Read every value below as a machine-learned estimate of what the stated method would give, not as a calculation or measurement. Some random noise has been added.

Within ML-predicted r2SCAN+rVV10, the relaxed separation work (lower of the values for leaving the impurity on the film or on the substrate) for the W(110)/LaPO4(010) boundary decorated with chlorine at an areal density of 7.0 nm^-2 (remark: this method failed a lab check: a work of adhesion's change between two substrates) comes to 0.4 J m⁻².
Modelling the Cd(0001)/tetragonal zirconia-structured ZrO2(101) boundary decorated with a sheet density of 2.2e14 sulfur atoms per cm² (remark: not checked against measurements) with ML-predicted r²SCAN, one finds that the relaxed work of adhesion is 0.5 J m⁻².
Using ML-predicted r2SCAN+rVV10, we find that the work of separation (relaxed, with the impurity staying on whichever surface gives the lower energy) for a layer of Be(0001) on a substrate of NiSi2(110) with 1.1e15 hydrogen atoms per square centimetre sandwiched between them (remark: this method has passed no lab check, and failed one on pairs that react) is 0.22 J m⁻².
Result for a layer of Rh(001) on a substrate of tetragonal zirconia-structured HfO2(101) with a sheet density of 8.9e14 sulfur atoms per cm² sandwiched between them (remark: not checked against measurements), ML-predicted r²SCAN level, relaxed work of separation (cost per unit area of detaching the film, with the impurity on the more favourable face): 0.2 J m⁻².
Using ML-predicted r2SCAN+rVV10, we find that the interfacial work of separation for In(101) on Al-terminated V2AlC(0001) with sulfur at an areal density of 3.1 nm^-2 trapped beneath the film (remark: this method has passed no lab check, and failed one on pairs that react) is about 0.8 J m⁻².
Estimated relaxed separation work (lower of the values for leaving the impurity on the film or on the substrate) for Re(0001) bonded to β-silicon nitride-structured Si3N4(0001) with boron at an areal density of 12.0 nm^-2 in between (remark: not checked against measurements) (ML-predicted r²SCAN): 3.2 J m⁻².
The work of adhesion (energy per area to part the interface into relaxed surfaces, leaving the impurity where the energy is lower) obtained with ML-predicted r2SCAN+rVV10 for the Pb(111)/AlF3(01-12) boundary decorated with 3.1 titanium atoms per square nanometre (remark: this method failed a lab check: a work of adhesion's change between two substrates) is about 0.20 J m⁻².
